BaRuCl₆ [C2/c] by ML-r2SCAN+rVV10 → average electron effective mass 19.3 mₑ
La₂Mn₂O₃Se₂ [I4/mmm], La–Mn antisite pair, charge: 0 by ML-r2SCAN meta-GGA → swap energy ΔE_swap for two nearby atoms 3.03 eV
GaSi2Pt4Te [P4mm] by ML-r2SCAN meta-GGA → shear modulus 42.5 GPa
Hf3B27O9N25 [P1] by ML-HSE06 hybrid DFT → predicted energy gap 3.02 eV
Ca₂MgCd₄Hg₂O₉ [Immm], (100) surface plane, from the bulk band edges by ML-HSE06 hybrid DFT → ionisation energy 5.40 eV
hexagonal CaAgP(101̄0)/orthorhombic Cu₂HgSiSe₄(010) heterostructure by ML-r2SCAN+rVV10 with HSE06 band edges → hole barrier from CaAgP into Cu₂HgSiSe₄ 1.22 eV
Ca2Sc2Ga2P2O13 [Pnnm], at 300 K by ML-r2SCAN meta-GGA → isotopically pure lattice thermal conductivity 2.38 W m-1 K-1
Ca₃Cu₂Zn₂As₄ [P3̄m1], (0001) surface plane, from the bulk band edges by ML-r2SCAN meta-GGA → ionisation energy 3.69 eV
a-Zr₆₄S₂₃Al₇Te₆ by ML-r2SCAN+rVV10 (remark: a learned potential made the glass) → formation energy -0.92 eV atom⁻¹
Y₃LuB₂SO₈ [R3̄] by ML-r2SCAN meta-GGA → bulk elastic modulus 131 GPa
a-ZrO₂-TiO₂-Ta₂O₅ (molar ratio 59.1:33.3:7.5) by ML-r2SCAN meta-GGA (remark: a learned potential made the glass) → DC dielectric constant 24.6
LaAlOSe₂ [Pca2₁], (100) surface plane, from the bulk band edges by ML-r2SCAN meta-GGA → ionisation energy 5.11 eV
GeMnO₃ [R3̄] by ML-r2SCAN+rVV10 → direction-averaged phonon thermal conductivity of the isotopically pure crystal at 300 K from the Boltzmann transport equation with r2SCAN 11.7 W m-1 K-1
Mg₂GeSe₄ [Pnma], phosphorus atom occupying a selenium lattice site (P(Se)) by ML-HSE06 hybrid DFT (remark: further charges may be stable) → trap level E_t − E_v (0/-1) 0.99 eV
HfAgNi₂ [Amm2] by ML-r2SCAN, from the Fermi surface → mean plasma frequency 4.09 eV
a-ZrO₂-Al₂O₃-SiO₂-HfO₂ (molar ratio 62:17:12.9:8.2) by ML-r2SCAN+rVV10 (remark: a learned potential made the glass) → density 4.91 g cm⁻³
SbRh3Ti2 [P4/mmm] by ML-r2SCAN meta-GGA → bare plasma frequency ω_pl 3.65 eV
Mg3InRhO6 [R-3c] by ML-r2SCAN meta-GGA → clamped-ion dielectric permittivity ε(∞) 4.35
VO(SbO₄) [Pma2] by ML-r2SCAN meta-GGA → predicted energy gap 2.25 eV
SrIrO₄ [Pbcn] by ML-r2SCAN meta-GGA (remark: without LO-TO splitting) → highest-frequency Γ mode without LO–TO splitting 772 cm-1
LaPd₂P₂ [I4/mmm], (101) surface plane by ML-r2SCAN meta-GGA → work function φ 4.16 eV
DyO₂ [P6/mmm] by ML-r2SCAN, quasi-harmonic to first order → direction-averaged linear expansion coefficient α_L(300 K) computed with the r2SCAN functional 6.9 ppm/K
amorphous Ga25Sb10Si4Te52Se9 by an ML model of a learned potential → density 5.14 g cm⁻³
Na4Zr2IrO8 [P-1] by ML-r2SCAN meta-GGA → shear modulus 49 GPa